Machine-learning estimates (not calculations).

Q: What does ML-HSE06 give for antisite Te on the Bi sublattice in rhombohedral Bi2 Se2 Te1 (R3m) (remark: further charges may be stable)?
A: The transition level below conduction band (+1/0) is 0.0 eV.

Task: estimate the ML-r²SCAN result for rhombohedral Hf1 Nd2 O6 Sr1 (R3) (evaluated at temperature T = 300 K).
Answer: frequency below which heat is carried (50%) 47 cm-1

Task: estimate the ML-r2SCAN+rVV10 shifted to the HSE06 gap result for monoclinic C3H12GaP (P21/m).
Answer: direct absorption at 589 nm 0 per μm

Task: estimate the ML-HSE06 result for a (11-20) slab of rhombohedral Bi1 Ni2 O6 Sb1 (R3) (from the bulk band edges).
Answer: electron affinity 3.6 eV

Task: estimate the ML-r²SCAN result for a neutral missing Ge atom in tetragonal Ba2GeO4 (barium orthogermanate) (I4/mmm) (Ge-rich conditions).
Answer: change of net moment 0.4 μB

Q: What does ML-r2SCAN shifted to the HSE06 gap + spin-orbit coupling give for monoclinic Bi1 Cl6 Er1 (C2)?
A: The refractive index at long wavelengths is 1.9.

Task: estimate the ML-r²SCAN result for rhombohedral B6 Gd4 O15 (R3).
Answer: largest longitudinal e 0.5 C/m²

Task: estimate the ML-r2SCAN+rVV10 result for trigonal As6 Ga3 Se13 Sn1 (P31m).
Answer: cohesive energy 3.1 eV/atom